Estimated by a model fitted to DFT

## ordered Hf0.5Zr0.5O2 [Pc, no. 7], complex of boron substituting for zirconium and an oxygen monovacancy (BZr–VO), compositionally ordered alloy
ML-HSE06 hybrid DFT results
remark: shallow levels aren't counted
transition level below conduction band (-3/-4): 0.28 eV

## alpha-quartz SiO2, complex of magnesium substituting for silicon and copper in an interstitial position (Mg_Si–Cu_i)
ML-HSE06 hybrid DFT results
remark: shallow levels aren't counted
transition level below conduction band (0/-1): 4.95 eV

## β-Ga2O3 [C2/m], Ta on Ga's site next to Ti on Ga's site
ML-estimated HSE06 hybrid DFT results
remark: shallow levels aren't counted
transition level below conduction band (+3/+2): 1.36 eV

## 2H-WSe2, complex of germanium substituting for tungsten and tantalum substituting for tungsten (GeW–TaW)
surrogate HSE06 hybrid DFT results
remark: shallow levels aren't counted
transition level below conduction band (0/-1): 1.39 eV